Estimates, from a fitted model

# ML-estimated bulk modulus [GPa]; ML-estimated formation enthalpy [eV atom⁻¹]; ML-estimated volume per atom [Å^3]
O₄SiTi = 173 -3.20 10.76
YMn0.01Pt1.99 = 184 -0.98 18.28
ytterbium disilicide = 84 -0.55 18.34
Dy₁.₉Eu₀.₁Ti₂O₇ = 206 -3.65 11.81
LaCo₄P₁₂ = 150 -0.60 14.35
Li₂Mg₃O₇ = 94 -2.08 9.37
Ba₃TiRuO₇ = 114 -2.83 14.78
EuPd₂.₇₆Tm₀.₂₄B₀.₃₂ = 119 -0.79 17.36
Y₆C₅ = 97 -0.52 17.58
EuAgH₃ = 47.3 -0.37 12.45
BaCe₀.₈Y₀.₂O₂.₉₂₅ = 106 -3.53 16.85
dimanganese nitride (P4₂/mnm) = 146 -0.38 10.39
Lu₂Ge₄CN₆ = 123 -0.68 13.52
LaC0.705N0.235 = 78 -0.72 20.8
Zr₀.₀₅La₀.₉₅ = 28.2 -0.03 36.7
Sr₂YbTi₅N₉ = 159 -1.62 12.19
Sr₁.₃Mg₀.₉₈₇Fe₀.₀₁Mn₀.₀₀₂C₁.₇₀₁O₆ = 83 -2.55 11.84
CrCoPt = 206 -0.14 13.02
Cd2P6 = 59 -0.15 20.5
SrRuO₂.₅S₀.₅ = 129 -1.98 13.37
AlAs2O4 = 35.2 -2.03 14.58
Ti₄.₃₁₁Nb₀.₇₅Ge₂.₄₇₇Al₀.₄₆₂ = 141 -0.67 16.20
YCu₄C₈ (I4/mmm) = 91 0.27 12.57
Sr2BaCu2(BiO4)2 = 74 -1.94 15.07